Rough figures, taken from calculations and perturbed at random.

For a cubic LaS(100)/cubic Tm2O3(110) Schottky contact (remark: this method failed a lab check: a barrier's change between two metals on one substrate; 4f levels left out), the ΦBn at the approximate r2SCAN+rVV10 with HSE06 band edges level of theory is about 0.86 eV.
Evaluating the valence band lineup (first layer measured from the second layer) for the InGaSb (In content 6.25%)/AlGaSb (Al content 43.75%) heterojunction (substrate: GaSb(001)) with approximate HSE06 with spin–orbit coupling gives about 0.21 eV.
According to approximate DFT-r2SCAN, the upper limit of the migration energy within the (1 0 0) plane for migration of the F_O–V_O pair in Ga2O3 (C2/m, β-phase, triply positive) (remark: The guest and the vacancy have formal charges of one sign, so they may repel, and be kept together only by the definition) equals about 2.1 eV.
The approximate DFT-r2SCAN functional places the dopant energy in bulk Al0.5Ga0.5As relative to bulk GaAs for Be in place of Al or Ga at the interface of Al0.5Ga0.5As on GaAs(001) (1.56×10¹⁴ per cm²) at 0.12 eV.
In the case of Si on In's site next to interstitial H in CuAu-I ordered InGaAs2 (P-4m2, an ordered alloy), the pair binding energy for neutral pair from neutral constituents (> 0 is attractive) from approximate DFT-HSE06 is about 0.34 eV.
The table lists the approximate DFT-HSE06 pair binding energy for neutral pair from neutral constituents (> 0 is attractive) for the H-N pair (H_i–N_O) in monoclinic HfO2 (P2_1/c) as 4.6 eV.
Approximate DFT-r2SCAN predicts the bulk-to-interface segregation energy ΔE_seg (GaN bulk reference) for interfacial N-site Se in the In0.25Ga0.75N/GaN(0001) heterostructure (2.85×10¹⁴ per cm²) to be about -0.5 eV.
Modelling substitutional P on Si site 1 of plane 2, with 4 Si nearest neighbors, in sample 3 of an amorphous Ni0.50Si0.50 contact to Si with approximate HSE06 with spin–orbit coupling, one finds that the ΔE_seg (bulk reference) is -1.34 eV.
Modelling the Ge/Si(001) heterojunction with Te on an interfacial Ge or Si site (1.69×10¹⁴ per cm²) with approximate DFT-HSE06, one finds that the solute energy difference (germanium interior minus silicon interior) is 0.13 eV.
The valence band lineup (film measured from the substrate) for P63mc ZnS(10-10) [4H polytype] on I-42m Ag2ZnSnS4(110), according to approximate r2SCAN+rVV10 with HSE06 band edges, is about -0.73 eV.
Within the approximate DFT-r2SCAN approximation, the transition level ε(+2/+1) measured from the VBM for Cl on C's site next to P on C's site in 4H-SiC (P63mc) takes the value about 1.96 eV.
For the Ca-C pair (Ca_Al–C_O) in sapphire (Al2O3), the pair binding energy for neutral pair from neutral constituents (> 0 is attractive) expected from approximate DFT-HSE06 is about 2.94 eV.
Property: ΦBp; system: a largely disordered Tl3Ru electrode on Al2O3, interfacial oxygen 7 nm⁻² (remark: a learned potential made the glass; doubtful); approximate r2SCAN with HSE06 band edges value: 2.80 eV.
Method: approximate DFT-HSE06; property: transition level ε(0/-1) measured from the VBM; structure: an Al vacancy (V_Al) in AlAs (remark: v_Al can rearrange into a lower defect); value: about 1.1 eV.
According to approximate DFT-r2SCAN, the activation energy for diffusion for migration of the Sn_Ta–V_Ta pair in Ta (Im-3m, bcc) equals 3.73 eV.
This section concerns P63mc CdS(10-10) on P3121 Te(10-10), whose valence band lineup (film measured from the substrate) in approximate r2SCAN+rVV10 with HSE06 band edges is -1.1 eV.
